Q: What does ML-DFT (r2SCAN) give for Sr2PdSn2 (space group C2/m)?
A: The atomization energy per atom is 3.64 eV atom⁻¹.

Q: What does ML-DFT (r2SCAN) give for Li5Zn7 (space group C2/m, #12)?
A: The atomization energy per atom is 1.71 eV atom⁻¹.

Task: estimate the ML-DFT (r2SCAN) result for Ca2HfO4 (space group Pbca, #61).
Answer: atomization energy per atom 6.65 eV atom⁻¹

Q: What does ML-DFT (r2SCAN) give for As4BaCd2Mn4Y2 (space group R-3m, #166)?
A: The atomization energy per atom is 3.64 eV atom⁻¹.

Task: estimate the ML-DFT (r2SCAN) result for Cr2NpSi2 (space group Immm, #71).
Answer: atomization energy per atom 4.49 eV atom⁻¹

Task: estimate the ML-DFT (r2SCAN) result for Ag5BiSe5 (space group C2/m, #12).
Answer: atomization energy per atom 2.82 eV atom⁻¹

Task: estimate the ML-r2SCAN+rVV10 result for O20Si20Br4I2B4 (space group P-1).
Answer: atomization energy per atom 5.62 eV atom⁻¹

Q: What does ML-DFT (r2SCAN) give for CaLaMg6In8Fe6 (space group P-6m2)?
A: The atomization energy per atom is 2.97 eV atom⁻¹.

Task: estimate the ML-DFT (r2SCAN) result for Au8InSe2 (space group C2/m, #12).
Answer: atomization energy per atom 3.19 eV atom⁻¹

Task: estimate the ML-DFT (r2SCAN) result for Si3InAs5 (space group P-62c).
Answer: atomization energy per atom 3.50 eV atom⁻¹

Q: What does ML-r2SCAN+rVV10 give for Cs2InGaTe4 (space group I-4)?
A: The atomization energy per atom is 2.99 eV atom⁻¹.

Q: What does ML-DFT (r2SCAN) give for NiCuP6 (space group C2/m)?
A: The atomization energy per atom is 3.75 eV atom⁻¹.

Task: estimate the ML-r2SCAN+rVV10 result for BiBr6Rb2Tl (space group P2_1/c, #14).
Answer: atomization energy per atom 2.89 eV atom⁻¹

Q: What does ML-r2SCAN+rVV10 give for Cu3Mg3Rb3S4Te2 (space group Immm, #71)?
A: The atomization energy per atom is 3.55 eV atom⁻¹.

Q: What does ML-DFT (r2SCAN) give for CaPdGa (space group P213)?
A: The atomization energy per atom is 3.75 eV atom⁻¹.

Task: estimate the ML-r2SCAN+rVV10 result for Br2Ge6H5IO2 (space group P-1, #2).
Answer: atomization energy per atom 3.35 eV atom⁻¹